Estimates only: a machine-learned model predicted what each named method would give, and no value below is a calculation or measurement. Some random noise has been added.

[ML-estimated HSE06] The total binding energy for the dopant-decorated vacancy S3PV in diamond-cubic germanium (remark: all defects neutral) is 8.4 eV.
The table lists the ML-estimated HSE06 binding energy Eb (isolated defects minus complex) for neutral pair from neutral constituents for the Li–Zn complex (Li_Ge–Zn_i) in diamond-cubic germanium as about 2.40 eV.
For the Eb (positive means attraction) for neutral pair from neutral constituents of the complex formed by a substitutional nitrogen impurity and a substitutional silver impurity (N_Si–Ag_Si) in diamond cubic Si, ML-estimated HSE06 yields 2.0 eV.
As for Cl at an interstitial site held at a dopant-vacancy complex of composition ZnV in diamond cubic Si (remark: all defects neutral), the interstitial trapping energy with ML-estimated HSE06 comes out at 4.3 eV.
Property: binding energy for neutral pair from neutral constituents (isolated defects minus complex); system: a W substitutional adjacent to vanadium in an interstitial position in α-Ge; ML-estimated HSE06 value: about 2.26 eV.
Our ML-estimated HSE06 estimate of the total neutral-cluster binding energy for the vacancy-dopant cluster Zn3SeV in diamond cubic Si (Fd-3m) is 8.1 eV.
Next is As on Ge's site next to interstitial S in zinc-blende SiGe (F-43m, an ordered alloy), where ML-estimated HSE06 puts the association energy (energy released on pairing) for neutral pair from neutral constituents at 0.7 eV.
For the neutral-interstitial binding energy of interstitial Zr added to a monovacancy with three Al substituted in its first shell in α-Ge, ML-estimated HSE06 yields about 2.2 eV.
In ML-estimated HSE06, the association energy for neutral pair from neutral constituents (> 0 is attractive) associated with a palladium–nitrogen defect pair (Pd_i–N_i) in diamond-cubic germanium is 1.55 eV.
In the case of interstitial Cl next to interstitial O in diamond cubic Si (Fd-3m), the pair binding energy (neutral pair from neutral constituents, energy released on pairing) from ML-estimated HSE06 is 0.7 eV.
The interstitial binding energy (relative to the existing neutral cluster and a distant neutral interstitial, positive if bound) that ML-estimated HSE06 assigns to interstitial Nb attached to a vacancy decorated with one B on adjacent substitutional sites in diamond-cubic Ge (Fd-3m) is 4.07 eV.
Property: binding energy Eb (neutral pair from neutral constituents, positive = bound); system: Al on Si's site next to interstitial Pd in zinc-blende SiGe (F-43m, an ordered alloy); ML-estimated HSE06 value: 1.69 eV.
